ML estimates for real and hypothetical materials (not calculations).

When SrB2N3 (P2/c, no. 13) is calculated with ML-r2SCAN, the Young modulus is 146 GPa.

We ran ML-r²SCAN+rVV10 on Mo4H8AgNO4S2 (P21/c, no. 14) and found that its Young modulus is 60 GPa.

When Ba2SrHf3Te6Se3 (C2/c) is calculated with ML-r²SCAN+rVV10, the Young modulus is 47.8 GPa.

We ran ML-r²SCAN+rVV10 on VCoIn2 (Fm-3m, no. 225) and found that its Young modulus is 145 GPa.

We ran ML-r2SCAN on La6Gd6In13Ga3 (Amm2) and found that its Young modulus is 86 GPa.

We ran ML-r2SCAN on Mo3Rh4Zn (R-3m, no. 166) and found that its Young modulus is 301 GPa.

When MnAu4Zn3 (P4/mmm, no. 123) is calculated with ML-r2SCAN, the Young modulus is 68 GPa.

When Ce5Cu2Ti2O16 (Fddd) is calculated with ML-r²SCAN+U, the Young modulus is 180 GPa.

We ran ML-PBEsol on La2Nb3 (P4/nmm) and found that its Young modulus is 56 GPa.

We ran ML-r2SCAN on BeMo2C4 (R3m, no. 160) and found that its Young modulus is 512 GPa.

We ran ML-r2SCAN on Na2SO3 (P-3) and found that its Young modulus is 56 GPa.

We ran ML-r2SCAN on GdNi2Ta3 (P6/mmm, no. 191) and found that its Young modulus is 170 GPa.

When SnH39C27N9O3 (C2/m, no. 12) is calculated with ML-r²SCAN+rVV10, the Young modulus is 15.2 GPa.

We ran ML-r²SCAN+rVV10 on KNd9Sb4Te12 (Cmc21, no. 36) and found that its Young modulus is 63 GPa.

When Ba2Cu4SiSb3 (P-4m2, no. 115) is calculated with ML-r2SCAN, the Young modulus is 83 GPa.

We ran ML-r2SCAN on Gd2Al3MoOsPd (R3m, no. 160) and found that its Young modulus is 140 GPa.